The numbers that follow are not calculations or measurements: all are machine-learned estimates of what the specified method would give. Some random noise has been added.

Checked the ML-predicted hybrid DFT (HSE06) E_bind (neutral defects, energy released on pairing) for interstitial B next to interstitial Ru in zinc-blende SiGe (F-43m, an ordered alloy) and got 1.9 eV.
For a Ni–vacancy defect pair (Niᵢ–V_Si) in diamond cubic elemental silicon, the ML-predicted hybrid DFT (HSE06) binding energy (positive if they attract) (between neutral defects) is 3.1 eV.
With ML-predicted hybrid DFT (HSE06), the binding energy (positive if they attract) (between neutral defects) for the complex formed by O replacing Si and a Zr interstitial defect in zinc-blende SiGe (modeled as an ordered alloy) is about 2.71 eV.
Note that the ML-predicted hybrid DFT (HSE06) binding energy of the added interstitial for the dopant-decorated vacancy Be3V in diamond cubic Si (Fd-3m) with the Pd interstitial attached (remark: all defects neutral) is 2.87 eV.
For the Eb (positive = bound) for neutral pair from neutral constituents of a complex of Ga on the Ge site and Li on the Ge site in zinc-blende Si₀.₅Ge₀.₅ (chemically ordered alloy), ML-predicted hybrid DFT (HSE06) yields 0.6 eV.
Our ML-predicted hybrid DFT (HSE06) estimate of the E_bind (neutral pair from neutral constituents, positive = bound) for the Mn–Ta complex (Mn_i–Ta_Ge) in Ge is 2.0 eV.
Going by ML-predicted hybrid DFT (HSE06), the binding energy Eb (> 0 is attractive) for neutral pair from neutral constituents for F on Si's site next to interstitial Ru in zinc-blende SiGe (F-43m, an ordered alloy) should be 2.3 eV.
For the binding energy (positive if they attract) (between neutral defects) of the Ti-Nb pair (Ti$_\text{Si}$–Nb$_\text{i}$) in Si-I, ML-predicted hybrid DFT (HSE06) yields 1.7 eV.
For interstitial Ni held at a complex of one vacancy and one P on adjoining lattice sites in diamond-cubic Ge (Fd-3m), we find the ML-predicted hybrid DFT (HSE06) interstitial trapping energy (energy before capture minus energy after, neutral charge states throughout) to be 3.4 eV.
Here the vacancy-dopant cluster binding energy (amount by which the neutral cluster lies below all its isolated neutral parts) for the vacancy-centred ZnBV cluster in Si-I is given by ML-predicted hybrid DFT (HSE06) as 2.7 eV.
The ML-predicted hybrid DFT (HSE06) data give the binding energy (positive if they attract) (between neutral defects) for a Cr–Pt defect pair (Cr$_{\mathrm{i}}$–Pt$_{\mathrm{i}}$) in zinc-blende Si$_{0.5}$Ge$_{0.5}$ (F$\bar{4}$3m, ordered alloy structure) as about 1.32 eV.
ML-predicted hybrid DFT (HSE06) predicts the trap binding energy (last interstitial only, all species neutral, positive if trapped) for the complex formed when an extra O atom between lattice sites joins a vacancy decorated with two Mg on adjacent substitutional sites in α-Ge to be about 3.08 eV.
